compound, symmetry, case, method, result
TaTi3C2Se2, P3m1, -, ML-r2SCAN, universal anisotropy factor AU 0.065
scandium(III) sulfide, Pnma, absolute temperature 300 K, ML-r2SCAN, CV 1.95 MJ/(m³ K)
Sc8Sb2H3N3, P-3m1, -, ML-r2SCAN, solar absorptance of an opaque sample 47.8 %
LaCo4B4, P4_2/n, -, ML-r2SCAN, longitudinal elastic wave velocity (vl) 6.96 km/s
Ti2Fe9Ge8RhPb2, P4/mmm, -, ML-r2SCAN, P(EF) -12 %
RaSrHfSnO6, F-43m, -, ML-HSE06, electronic polarizability 16.8 Å³ per formula unit
Y4Zr3Zn, Imm2, -, ML-r2SCAN, spectral width of the hyperbolic regime 0.000 eV
trigonal praseodymium(III) oxide (0001)/BaAu2O4(100) junction, -, -, ML-r²SCAN+rVV10, potential step due to the interface dipole -0.68 eV